Estimated by a model fitted to DFT

The complex formed by the N interstitial and the Cr interstitial (N_i–Cr_i) in zinc oxide was studied in surrogate HSE06, where its binding energy of the complex (positive means attraction) for neutral pair from neutral constituents equals 2.04 eV. Te migration by the vacancy mechanism in SiO2 [P3221] (α-quartz, on O's site, paired with a vacancy of O, charge 0) was studied in estimated HSE06, where its migration barrier equals 5.1 eV. Within ML-estimated r2SCAN, diffusion of interstitial Co in tetragonal zirconium dioxide [P4_2/nmc] (tetragonal, q = +3) is found to have a migration barrier of 2.67 eV. Within ML-predicted HSE06, the complex formed by an O vacancy defect and a K dopant on a Hf site (VO–KHf) in monoclinic hafnia [P2_1/c] is found to have a binding energy of the complex (positive means attraction) for neutral pair from neutral constituents of 7.28 eV. Within surrogate HSE06, the complex formed by the Cu interstitial and a Mg dopant on a Ga site (Cu_i–Mg_Ga) in gallium nitride is found to have a binding energy of the complex (positive means attraction) for neutral pair from neutral constituents of 3.95 eV. The complex formed by the Co interstitial and a Cl dopant on an O site (Co_i–Cl_O) in alpha-aluminum oxide was studied in ML-HSE06 (remark: shallow levels aren't counted), where its acceptor ionization energy (0/1-) equals 7.91 eV. Within ML-estimated HSE06, Zn on Ca's site next to a vacancy of F in CaF2 [Fm-3m] is found to have a binding energy of the complex (positive means attraction) for (Zn_Ca-v_F)^• formed from Zn_Ca^× + v_F^• of 0.44 eV. Within ML-predicted HSE06, the complex formed by a Ga dopant on a B site and a Ba dopant on a B site (GaB–BaB) in zinc blende boron nitride (remark: shallow levels aren't counted) is found to have a donor level (1+/0) above Ev of 1.52 eV. Within ML-estimated HSE06, the complex formed by a Zr dopant on a La site and a P dopant on an O site (ZrLa–PO) in hexagonal lanthana is found to have a binding energy of the complex (positive means attraction) for (P_O-Zr_La)^•••••••• formed from P_O^••••••• + Zr_La^• of 0.25 eV. Within surrogate r2SCAN, diffusion of interstitial Ca in aluminum arsenide (q = +2) is found to have a migration barrier of 1.56 eV. Within ML-HSE06, the complex formed by the H interstitial and a Lu dopant on an Al site (H_i–Lu_Al) in aluminum nitride is found to have a binding energy of the complex (positive means attraction) for Fermi energy at the valence band edge of 0.6 eV. Within ML-estimated HSE06, the complex formed by a Ta dopant on a Hf site and a P dopant on an O site (TaHf–PO) in monoclinic ordered Hf0.5Zr0.5O2 [Pc] (compositionally ordered alloy) is found to have a binding energy of the complex (positive means attraction) for (P_O-Ta_Hf)^•••• formed from P_O^••• + Ta_Hf^• of -0.06 eV. Within ML-predicted HSE06, the complex formed by the O interstitial and an Ag dopant on a Zn site (O_i–Ag_Zn) in cubic zinc sulphide is found to have a binding energy of the complex (positive means attraction) for neutral pair from neutral constituents of 0.46 eV. The complex formed by the N interstitial and a substitutional In dopant (N_i–In_Si) in silicon was studied in ML-HSE06 (remark: shallow levels aren't counted), where its acceptor level (0/1-) below Ec equals 0.02 eV. Within surrogate r2SCAN, Te-vacancy-assisted migration of Te-site S in cadmium telluride (q = +2) is found to have a migration barrier of 1.13 eV. Diffusion of interstitial Lu in hexagonal molybdenum disulphide [P6_3/mmc] (bulk 2H, q = +3) was studied in ML-estimated r2SCAN, where its migration barrier equals 1.45 eV. Within surrogate HSE06, W migration by the interstitial mechanism in LiTaO3 [R3c] (rhombohedral, charge +3) is found to have a migration barrier of 2.14 eV. Within estimated r2SCAN, diffusion of interstitial O in hexagonal silicon carbide [P6_3mc] (4H, q = +2) is found to have a migration barrier of 2.9 eV. Diffusion of interstitial Zr in gallium arsenide (q = +4) was studied in ML-HSE06, where its migration barrier equals 2.25 eV. Within estimated HSE06, the complex formed by the Be interstitial and a Cl dopant on a S site (Be_i–Cl_S) in 2H-tungsten disulfide [P6_3/mmc] is found to have a binding energy of the complex (positive means attraction) for (Cl_S-Be_i)^× formed from Cl_S^× + Be_i^× of 0.4 eV. Within surrogate HSE06, diffusion of interstitial Ga in cubic carbon [Fd-3m] (diamond-cubic, q = +3) is found to have a migration barrier of 2.16 eV. The complex formed by a N dopant on an O site and a Br dopant on an O site (NO–BrO) in cubic scandia [Ia-3] was studied in ML-estimated HSE06, where its binding energy of the complex (positive means attraction) for neutral pair from neutral constituents equals 3.45 eV. The complex formed by a P dopant on an O site and a K dopant on a Hf site (PO–KHf) in tetragonal hafnium silicate [I4_1/amd] was studied in surrogate HSE06, where its binding energy of the complex (positive means attraction) for neutral pair from neutral constituents equals 6.45 eV. Diffusion of interstitial Ta in gallium phosphide (q = +1) was studied in ML-HSE06, where its migration barrier equals 1.51 eV. La on Ga's site next to interstitial O in InGaZnO4 [P2/m] (an ordered alloy) was studied in ML-HSE06, where its binding energy of the complex (positive means attraction) for neutral pair from neutral constituents equals 0.27 eV. Ga on P's site next to N on P's site in zinc-blende InP [F-43m] was studied in estimated HSE06 (remark: shallow levels aren't counted), where its transition level (4+/2+) above Ev equals 0.03 eV. Within estimated HSE06, Hf on Y's site next to P on Y's site in cubic Y2O3 [Ia-3] is found to have a binding energy of the complex (positive means attraction) for (Hf_Y-P_Y)^• formed from Hf_Y^• + P_Y^× of 0.39 eV. Ca on Ga's site next to a vacancy of O in beta-Ga2O3 [C2/m] was studied in ML-predicted HSE06 (remark: shallow levels aren't counted), where its transition level (1+/1-) above Ev equals 3.27 eV. The complex formed by interstitial O and a P dopant on an O site (O_i–P_O) in bixbyite indium(III) oxide [Ia-3] was studied in ML-estimated HSE06, where its binding energy of the complex (positive means attraction) for (P_O-O_i)^••••• formed from P_O^••••• + O_i^× equals 2.02 eV. Within ML-predicted r2SCAN, diffusion of interstitial Co in orthorhombic yttrium fluoride [Pnma] (orthorhombic, q = +1) is found to have a migration barrier of 1.35 eV. The complex formed by a Mg dopant on a Si site and a C dopant on a Si site (MgSi–CSi) in beta-silicon nitride was studied in surrogate HSE06, where its binding energy of the complex (positive means attraction) for (C_Si-Mg_Si)′′ formed from C_Si^× + Mg_Si′′ equals 0.62 eV. Within estimated HSE06, the complex formed by a substitutional Re dopant and a substitutional Ga dopant (ReGe–GaGe) in germanium is found to have a binding energy of the complex (positive means attraction) for (Ga_Ge-Re_Ge)^•• formed from Ga_Ge′ + Re_Ge^••• of 1.05 eV.